# Estimates from a network trained on simulations (not simulated directly)

When paired Br-on-O and O-on-Br antisites in triclinic Sm$_5$Cr$_5$S$_8$Br$_5$O$_{12}$ in P-1 (charge: 0) is calculated with ML-r²SCAN, the total energy change on exchanging the positions of two nearby atoms is 2.88 eV.
When hexagonal Re$_2$Cu$_3$ in P-6m2 is calculated with ML-r²SCAN, the estimated bandgap energy is 0.00 eV.
When Co3Be2Al in R3m is calculated with ML-r²SCAN, the bulk modulus B is 179 GPa.
We ran ML-r²SCAN on CaTiO3 in Pca21 (remark: without LO-TO splitting) and found that its highest optical phonon frequency at Γ is 822 cm^-1.
We ran ML-r2SCAN+rVV10 on P63mc CdSe(11-20) on P63mc BeO(10-10) (remark: this method failed a lab check) and found that its work per unit area to separate the interface into two free surfaces is 0.40 J m-2.
When a (1 0 0)-oriented orthorhombic Sc$_5$In$_2$Te$_2$ surface in Cmce is calculated with ML-r²SCAN, the surface energy is 0.55 J m-2.
We ran ML-r²SCAN on orthorhombic PrMgSn in Pnma and found that its heat of formation is -0.68 eV atom⁻¹.
When Pm-3m ScF3(110) on I41/a CaZnF4(001), fit 2 is calculated with ML-r2SCAN+rVV10 with HSE06 band edges, the VBO (ScF$_3$ relative to CaZnF$_4$) is -0.62 eV.
We ran ML-r²SCAN on hexagonal Cd$_2$Ir$_3$Rh$_9$O$_{20}$ in P6$_3$/mmc (temperature: 300) and found that its mean κ$_{lat}$ at room temperature with no phonon–isotope scattering (r2SCAN phonon BTE) is 16.3 W/m·K.
When a-Cr$_{76}$Nb$_{20}$Ta$_4$ (at.%) is calculated with ML-r²SCAN (remark: a learned potential made the glass), the formation energy per atom is 0.43 eV atom⁻¹.
We ran ML-r2SCAN+rVV10 on rhombohedral Rb$_2$Li$_2$SrAs$_2$ in R-3m and found that its hole effective mass m$_h$* is 0.95 m0.
We ran ML-r²SCAN on a (0001)-oriented hexagonal Y$_2$Zr$_3$Ge$_3$ surface in P6$_3$/mcm and found that its workfunction is 2.84 eV.
We ran ML-r²SCAN on largely disordered Ni3Zr on amorphous ZrO2 (remark: a learned potential made the glass) and found that its unrelaxed interfacial separation energy per unit area is 3.69 J m-2.
We ran ML-r2SCAN+rVV10 with HSE06 band edges on Mg (0001)/La$_2$O$_3$ (0001) (A-type sesquioxide structure) and found that its electron Schottky barrier is 1.24 eV.
When the (10-1) surface of Ba10Li5Ga5Se12S8 in P21/m (from the bulk band edges) is calculated with ML-HSE, the VBM depth below vacuum is 4.76 eV.
When hexagonal Pd$_2$BiS in P-6m2 is calculated with ML-r2SCAN+rVV10, the estimated bandgap energy is 0.00 eV.
We ran ML-r²SCAN on a neutral missing Se atom in trigonal PrCdPSe in P3m1 (selenium-rich environment) and found that its defect formation enthalpy ΔH$_f$ is 3.48 eV.
When rhombohedral K$_2$TlSbCl$_6$ in R3 is calculated with ML-HSE, the electronic dielectric constant is 3.22.
We ran ML-r2SCAN+rVV10 with HSE06 band edges on hexagonal Cd (0001)/orthorhombic YCrO$_3$ (100), lattice match 2 (remark: this method failed a lab check) and found that its electron Schottky barrier is 1.71 eV.
We ran ML-r2SCAN+rVV10 on orthorhombic BaBrCl in Pnma (temperature: 300) and found that its mean κ$_{lat}$ at room temperature with no phonon–isotope scattering (r2SCAN phonon BTE) is 0.97 W/m·K.
We ran ML-r²SCAN on monoclinic Ni(HAsO$_4$)(H$_2$AsO$_4$)·H$_2$O in P2$_1$/c and found that its electron effective mass is 0.54 m0.
When Al3 La2 Nd1 S5 Se10 Sr6 in P-1, no. 2 is calculated with ML-r2SCAN+rVV10, the heat of formation is -2.07 eV atom⁻¹.
We ran ML-PBE0 on monoclinic NaReO$_4$ in P2$_1$/c and found that its static dielectric constant is 5.02.
We ran ML-r2SCAN+rVV10 on Ag2GaAlSe4 in I-4 and found that its electron effective mass is 0.146 m0.